| formula | symmetry | system | theory | remark | (0/-) defect level above the top of the valence band [eV] |
|---|---|---|---|---|---|
| Na2CePuS4 | P2/m | F on S's site | ML-r2SCAN with HSE06 band edges | further charges may be stable | 2.19 |
| LaO12Y7 | C2/c, monoclinic | Mg-for-La substitution | ML-DD-RSH-CAM | further charges may be stable | 2.09 |
| BaMg2As2 | P-3m1 | C on As's site | ML-r2SCAN with HSE06 band edges | further charges may be stable | 0.57 |
| Al2GeMgN4 | I-42m, tetragonal | Sb-for-Ge substitution | ML-r2SCAN with HSE06 band edges | further charges may be stable | 4.03 |